Surrogate-model predictions for real and hypothetical materials (not calculations):

According to ML-DFT-r2SCAN, a (110)-oriented surface of Nb2Ir2InBi intermetallic (Pbam) has a predicted electronic band gap of the surface of 0.14 eV.
At the ML-r²SCAN+rVV10 level, C10H13O11La (-113) (P-1) shows a predicted electronic band gap of the surface of 3.10 eV.
According to ML-DFT-r2SCAN, the (101) surface of ZnGeSiO5 (P21) has a predicted electronic band gap of the surface of 3.34 eV.
According to ML-DFT-r2SCAN, the (11-20) surface of ZnBe3MoN4 (R3m) has a predicted electronic band gap of the surface of 0.65 eV.
At the ML-r²SCAN+rVV10 level, BrKO2 (010) (Imm2) shows a predicted electronic band gap of the surface of 2.44 eV.
According to ML-DFT-r2SCAN, the (010) surface of FeGe2 (Pnnm) has a predicted electronic band gap of the surface of 0.11 eV.
According to ML-r²SCAN+rVV10, a (141)-oriented surface of barium indium phosphide Ba2In5P5 (Pnma) has a predicted electronic band gap of the surface of 0.45 eV.
At the ML-r²SCAN+U level, a (100)-oriented surface of barium cobalt oxide Ba2CoO3 (C2/c) shows a predicted electronic band gap of the surface of 2.13 eV.
At the ML-r²SCAN+rVV10 level, the (201) surface of C12H12Br2Al2Zn (P-1) shows a predicted electronic band gap of the surface of 3.29 eV.
At the ML-DFT-r2SCAN level, GeMgP2 (010) (Pna2_1) shows a predicted electronic band gap of the surface of 1.51 eV.
According to ML-r²SCAN+rVV10, a (001)-oriented surface of zinc tin telluride Zn26SnTe27 (Cm) has a predicted electronic band gap of the surface of 1.05 eV.
According to ML-DFT-r2SCAN, the (110) surface of SnO2 (Pa-3) has a predicted electronic band gap of the surface of 0.89 eV.